Estimated by a model fitted to DFT

{"formula": "4H-SiC", "case": "Ga_Si-Sn_Si complex", "xc": "ML-estimated HSE06", "binding energy (positive if they attract) (Ga_Si(-1) + Sn_Si(0) → Ga_Si–Sn_Si(-1)) [eV]": -0.06}